Approximate values from a learned model for known or invented materials (not first-principles results):

According to ML-r2SCAN + spin-orbit coupling, CaV$_{8}$O$_{21}$ (space group P$\bar{1}$, triclinic) has a linear spin-splitting coefficient for holes of 0.0000 eV Å.
At the ML-r2SCAN + spin-orbit coupling level, C10H18N8MnO2 (space group P-1) shows a linear spin-splitting coefficient for holes of 0.0000 eV Å.
According to ML-r2SCAN + spin-orbit coupling, K$_{2}$PbI$_{3}$F (space group I$\bar{4}$2m, tetragonal) has a linear spin-splitting coefficient for holes of 0.2183 eV Å.
At the ML-r2SCAN + spin-orbit coupling level, Ba3SrGe2S8 (space group P4322) shows a linear spin-splitting coefficient for holes of 0.0656 eV Å.
At the ML-r2SCAN + spin-orbit coupling level, digallium trisulfide (space group Pbcn, orthorhombic) shows a linear spin-splitting coefficient for holes of 0.0000 eV Å.
At the ML-r2SCAN + spin-orbit coupling level, C$_{16}$H$_{20}$N$_{10}$O$_{8}$Ni (space group P$\bar{1}$, triclinic) shows a linear spin-splitting coefficient for holes of 0.0000 eV Å.
At the ML-r2SCAN + spin-orbit coupling level, C$_{10}$H$_{24}$CdBr$_{2}$N$_{4}$S$_{2}$ (space group P$\bar{1}$, triclinic) shows a linear spin-splitting coefficient for holes of 0.0000 eV Å.
According to ML-r2SCAN + spin-orbit coupling, Ra$_{2}$InTaO$_{6}$ (space group C2/m, monoclinic) has a linear spin-splitting coefficient for holes of 0.0000 eV Å.
According to ML-r2SCAN + spin-orbit coupling, Ir$_{10}$H$_{10}$K$_{2}$O$_{8}$S$_{2}$ (space group P2$_{1}$/c, monoclinic) has a linear spin-splitting coefficient for holes of 0.0000 eV Å.
According to ML-r2SCAN + spin-orbit coupling, K$_{3}$NdO$_{4}$ (space group P$\bar{1}$, triclinic) has a linear spin-splitting coefficient for holes of 0.0000 eV Å.
At the ML-r2SCAN + spin-orbit coupling level, K$_{2}$RbSrBr$_{5}$ (space group Cmc2$_{1}$, orthorhombic) shows a linear spin-splitting coefficient for holes of 0.1016 eV Å.
According to ML-r2SCAN + spin-orbit coupling, SrPtCl$_{6}$ (space group R$\bar{3}$m, rhombohedral) has a linear spin-splitting coefficient for holes of 0.0000 eV Å.
According to ML-r2SCAN + spin-orbit coupling, SrP$_{4}$O$_{11}$ (space group P2$_{1}$/c, monoclinic) has a linear spin-splitting coefficient for holes of 0.0000 eV Å.
According to ML-r2SCAN + spin-orbit coupling, C13H13BrV2O (space group P-1) has a linear spin-splitting coefficient for holes of 0.0000 eV Å.
According to ML-r2SCAN + spin-orbit coupling, C12H36F8N6O2Pd3 (space group P-1) has a linear spin-splitting coefficient for holes of 0.0000 eV Å.
At the ML-r2SCAN + spin-orbit coupling level, ThC$_{10}$N$_{2}$H$_{8}$Br$_{2}$Cl$_{2}$ (space group P$\bar{1}$, triclinic) shows a linear spin-splitting coefficient for holes of 0.0000 eV Å.
According to ML-r2SCAN + spin-orbit coupling, LiRbTiSe$_{3}$ (space group C2/m, monoclinic) has a linear spin-splitting coefficient for holes of 0.0000 eV Å.
According to ML-r2SCAN + spin-orbit coupling, NaCa$_{2}$LaS$_{4}$ (space group C2/c, monoclinic) has a linear spin-splitting coefficient for holes of 0.0000 eV Å.
According to ML-r2SCAN + spin-orbit coupling, Ra$_{2}$BaTeO$_{6}$ (space group Fm$\bar{3}$m, cubic) has a linear spin-splitting coefficient for holes of 0.0000 eV Å.
At the ML-r2SCAN + spin-orbit coupling level, S18Br10F2N2O (space group P-1) shows a linear spin-splitting coefficient for holes of 0.0000 eV Å.
At the ML-r2SCAN + spin-orbit coupling level, Tl$_{3}$TiF$_{6}$ (space group Immm, orthorhombic) shows a linear spin-splitting coefficient for holes of 0.0000 eV Å.
At the ML-r2SCAN + spin-orbit coupling level, KZrF$_{5}$ (space group C2/c, monoclinic) shows a linear spin-splitting coefficient for holes of 0.0000 eV Å.
According to ML-r2SCAN + spin-orbit coupling, C$_{4}$H$_{12}$F$_{2}$Ho$_{2}$Zr$_{2}$O$_{8}$P$_{2}$ (space group P$\bar{1}$, triclinic) has a linear spin-splitting coefficient for holes of 0.0000 eV Å.
According to ML-r2SCAN + spin-orbit coupling, GaAlSiO$_{4}$ (space group Pna2$_{1}$, orthorhombic) has a linear spin-splitting coefficient for holes of 0.0320 eV Å.
At the ML-r2SCAN + spin-orbit coupling level, KPbF$_{3}$ (space group Pm$\bar{3}$m, cubic) shows a linear spin-splitting coefficient for holes of 0.0000 eV Å.
According to ML-r2SCAN + spin-orbit coupling, Fr$_{2}$LiMnO$_{4}$ (space group Cmc2$_{1}$, orthorhombic) has a linear spin-splitting coefficient for holes of 0.0695 eV Å.
According to ML-r2SCAN + spin-orbit coupling, Be$_{5}$GeS$_{6}$ (space group C2/m, monoclinic) has a linear spin-splitting coefficient for holes of 0.0000 eV Å.
At the ML-r2SCAN + spin-orbit coupling level, AlI$_{3}$Cl$_{4}$ (space group Pmn2$_{1}$, orthorhombic) shows a linear spin-splitting coefficient for holes of 0.1133 eV Å.
At the ML-r2SCAN + spin-orbit coupling level, RbKAgP (space group P2$_{1}$/m, monoclinic) shows a linear spin-splitting coefficient for holes of 0.0000 eV Å.
At the ML-r2SCAN + spin-orbit coupling level, BaSb$_{4}$PbSe$_{8}$ (space group P2$_{1}$/c, monoclinic) shows a linear spin-splitting coefficient for holes of 0.0000 eV Å.
According to ML-r2SCAN + spin-orbit coupling, B$_{19}$H$_{27}$C$_{16}$N$_{7}$ (space group Pn$\bar{3}$m, cubic) has a linear spin-splitting coefficient for holes of 0.0000 eV Å.
At the ML-r2SCAN + spin-orbit coupling level, CsRb2Li3Cl6 (space group C2/m) shows a linear spin-splitting coefficient for holes of 0.0000 eV Å.